Surrogate-model predictions

Within ML-estimated HSE06, a complex of an empty O lattice site and the F_i defect at nearest-neighbour separation in monoclinic ZrO2 (P21/c) is found to have a binding energy, neutral complex from neutral partners of 3.83 eV.

Cd substituting for Ga next to an extra, interstitial K atom in α-GaN was studied in ML-HSE06, where its charge-neutral pair binding energy equals 3.37 eV.

A single Ga atom replacing Si immediately neighbouring As on the N sublattice in beta-Si3N4 (P63/m) was studied in ML-estimated HSE06, where its binding energy (positive if they attract) (As_N(+2) + Ga_Si(0) + h⁺ → As_N–Ga_Si(+3)) equals 2.28 eV.

Within surrogate HSE06, substitutional gold on the silicon sublattice next to fluorine in place of one silicon atom in 4H-SiC (P63mc) is found to have a neutral complex dissociation energy of 2.82 eV.